rubidium selenide (Fm-3m)
functional: ML-HSE
optical permittivity ε_opt: 3.09

BaMg2PdO5 (Cmm2)
functional: ML-HSE
optical permittivity ε_opt: 4.54

zinc tantalate (P42/nmc)
functional: ML-r²SCAN
optical permittivity ε_opt: 5.14

Co4DyBaO7 (Cmc21)
functional: ML-HSE
optical permittivity ε_opt: 4.44

Zr3BN5 (C2/m)
functional: ML-HSE
optical permittivity ε_opt: 7.47

Ti8ZrO18 (P1)
functional: ML-HSE
optical permittivity ε_opt: 5.60

Ga2SrTe4 (Cccm)
functional: ML-r²SCAN
r2SCAN high-frequency relative permittivity: 7.97

Ca2Sb3AsH2F26 (P41212)
functional: ML-PBEsol+U
optical permittivity ε_opt: 1.97

Al2MgGeN4 (I-42m)
functional: ML-HSE
optical permittivity ε_opt: 4.36

ZnZrAs2O6 (Cm)
functional: ML-r²SCAN
optical permittivity ε_opt: 3.67

TaEuCsS4 (P21/m)
functional: ML-r²SCAN+rVV10 and HSE06
optical permittivity ε_opt: 4.28

SrZnAl2S5 (C2/m)
functional: ML-r²SCAN
r2SCAN high-frequency relative permittivity: 4.54

VCaOF5 (Pbcm)
functional: ML-r²SCAN
optical permittivity ε_opt: 2.46

PbC4O4 (I4/mcm)
functional: ML-r²SCAN
r2SCAN high-frequency relative permittivity: 4.13

Hg3Ag4F10 (I4/mmm)
functional: ML-HSE
optical permittivity ε_opt: 3.16

WFe2Ba3O9 (P-3m1)
functional: ML-HSE
optical permittivity ε_opt: 4.97